Surrogate-model predictions

Formula & Symmetry & System & Method & Remark & Result \\
\hline
monoclinic zirconium dioxide & P2$_1$/c & Al–Sn complex ($\mathrm{Al_{Zr}}$–$\mathrm{Sn_{Zr}}$) & surrogate HSE06 & - & pair binding energy (energy released on pairing) for ($\mathrm{Al_{Zr}}$–$\mathrm{Sn_{Zr}}$)$^{•}$ from $\mathrm{Al_{Zr}}^{•}$ + $\mathrm{Sn_{Zr}}^{×}$ 0.3 eV \\
ZnTe & F-43m & Al on Zn's site next to Ti on Zn's site & ML-predicted HSE06 & shallow levels aren't counted & ε(+2/+1) − E$_v$ 0.48 eV \\
GaN (gallium nitride) & - & Cd–Mo complex ($\mathrm{Cd_{Ga}}$–$\mathrm{Mo_{Ga}}$) & estimated HSE06 & shallow levels aren't counted & ε(+2/+1) − E$_v$ 1.24 eV \\
α-quartz germania & P3$_1$21 & $\mathrm{Cr_{i}}$ migration, q=+4 & ML-predicted HSE06 & - & migration barrier 1.08 eV \\